Surrogate-model predictions

formula, symmetry, case, functional, result
rhombohedral LiTaO3, -, O-site Br with an adjacent O vacancy [+3], estimated HSE06, energy barrier for diffusion (excluding formation) 2.23 eV
Y2O3, -, "Sr_Y + V_Y complex carrying total charge -4, bixbyite", ML-r2SCAN, rate-limiting migration barrier 2.7 eV
ZrO2, P42/nmc, "Hf migration by the interstitial mechanism, tetragonal, charge +2", surrogate r2SCAN, long-range migration barrier 1.91 eV
α-Al2O3, -, "P_O bound to a nearest-neighbour O vacancy, q = -1", ML-estimated r2SCAN, migration energy 4.88 eV
InGaAs2, P-4m2, "Sc atom at an interstitial site with charge +3, ordered zinc-blende", surrogate HSE06, migration enthalpy 1.27 eV
β-Ga2O3, -, substitutional As on the O sublattice diffusing with a O vacancy with charge +1, estimated HSE06, hopping barrier for long-range diffusion 2.48 eV
silicon, -, Cr_int^+3, surrogate r2SCAN, migration barrier 1.33 eV
TiO2, I41/amd, "Ba(i) in charge state +2, anatase", surrogate r2SCAN, kinetic barrier to long-range diffusion 1 eV
wurtzite GaN, -, Co interstitial [0], ML-predicted HSE06, activation energy for migration 0.74 eV
Cu2O, -, "diffusing Ca interstitials [+2], cuprite", surrogate r2SCAN, migration energy 0.3 eV
SiC, F-43m, "interstitial Co in charge state 0, 3C", estimated r2SCAN, migration barrier 1.66 eV
Sc2O3, -, "C(O) diffusing via V(O), q = +2, bixbyite", ML-predicted HSE06, migration energy 1.8 eV
BAs, F-43m, "interstitial Au diffusion, zinc-blende, charge +1", ML-predicted r2SCAN, hopping barrier for long-range diffusion 1.01 eV
SiO2, P3221, "Se migration by the interstitial mechanism, α-quartz, charge -2", ML-predicted r2SCAN, long-range migration barrier 0.8 eV
Ge, Fd-3m, "+3 state of W_int, diamond-cubic", ML-estimated HSE06, kinetic barrier to long-range diffusion 1.5 eV
YOF, R-3m, "interstitially diffusing Sn with charge 0, rhombohedral", ML-HSE06, migration barrier 1.55 eV
β-Si3N4, -, Se_i(+1), ML-r2SCAN, activation energy for migration 0.31 eV
rutile SnO2, -, "Te_O–V_O complex, q = +2", surrogate r2SCAN, energy barrier for diffusion (excluding formation) 2.73 eV
In2O3, Ia-3, "vacancy-mediated Re diffusion, bixbyite, on In's site, paired with a vacancy of In, charge -3", estimated HSE06, migration barrier 2.79 eV
polar orthorhombic HfO2, -, diffusing Au interstitials in the +1 charge state, ML-estimated r2SCAN, migration barrier 1.2 eV
CaF2, -, "vacancy-assisted S on F sites (with V_F) in the +2 charge state, fluorite-type", estimated r2SCAN, kinetic barrier to long-range diffusion 1.73 eV
Y3Al5O12, Ia-3d, "La interstitial with charge +3, garnet", ML-predicted HSE06, migration enthalpy 1.62 eV
tetragonal GeO2, P42/mnm, "vanadium interstitial migration, rutile, charge state +2", estimated r2SCAN, migration barrier 1.06 eV
ZrSiO4, I41/amd, "S_O–V_O pair in the 0 charge state, zircon-type", ML-HSE06, migration barrier 4.17 eV